The numbers that follow are not calculations or measurements: all are machine-learned estimates of what the specified method would give. Some random noise has been added.

The interfacial work of separation obtained with ML-r2SCAN for an overlayer of Mo(110) on C-ended ζ-Fe2N-type W2C(110) with O impurities at 3.8e14 cm⁻² at the buried interface (remark: not checked against measurements) is about 2.4 J/m².
The relaxed interfacial work of separation for the La(111)/Ti2N(101) (anti-rutile structure) boundary decorated with 9.7 atoms of H per square nanometre (remark: not checked against measurements), according to ML-r2SCAN, is 1.70 J/m².
Property: relaxed interfacial work of separation; system: CoAl(110) in contact with TiC(001) (rock salt structure) across an interface containing 7.1 C atoms per square nanometre (remark: not checked against measurements); ML-r2SCAN value: 3.8 J/m2.
The ML-r2SCAN+rVV10 result for the interfacial work of separation (both surfaces relaxed, impurity retained by the one that binds it more strongly) of the Cu(111)/MoSi-ended Mo3Si(001) (A15 structure) boundary decorated with 1.2e15 atoms/cm² of N (remark: this method has passed no lab check, and failed one on pairs that react) is 2.2 J/m2.
Here the relaxed adhesion energy (work per area to split the interface, minimized over which surface keeps the impurity) for the CuAu(101)-on-WO3(001) (monoclinic tungsten trioxide structure) interface carrying 1.3e15 atoms/cm² of C (remark: not checked against measurements) is given by ML-r2SCAN as 0.1 J/m2.
With the ML-r2SCAN+rVV10 functional, the work of separation for VSi-ended V3Si(001) (A15 structure) coated with Cr(110), with 13.8 atoms/nm² of S at the boundary (remark: this method has passed no lab check, and failed one on pairs that react) works out to 2.1 J/m2.
Going by ML-r2SCAN+rVV10, the interfacial work of separation (both surfaces relaxed, impurity retained by the one that binds it more strongly) for the Ag(111)-on-GeO2(101) (rutile structure) interface carrying Cl at a dose of 6.5e14 cm^-2 (remark: this method failed a lab check: a work of adhesion's change between two substrates) should be 0.3 J/m2.
When Sn(100) deposited over an amount of S equivalent to 1 ML on Ga-ended 211 MAX-type Ti2GaC(0001) (remark: not checked against measurements) is treated with ML-r2SCAN, the relaxed adhesion energy (work per area to split the interface, minimized over which surface keeps the impurity) is 0.50 J/m2.
Using ML-r2SCAN+rVV10, we find that the relaxed interfacial work of separation for the Tl(0001)-on-MnP-type PtSi(011) interface carrying O at an areal density of 6.0 nm^-2 (remark: this method has passed no lab check, and failed one on pairs that react) is 1.6 J/m2.
System: the W(110)/polar orthorhombic hafnia-type HfO2(110) interface with 0.64 ML of Ti (remark: this method failed a lab check: a work of adhesion's change between two substrates); functional: ML-r2SCAN+rVV10; work of separation: 2.7 J/m2.
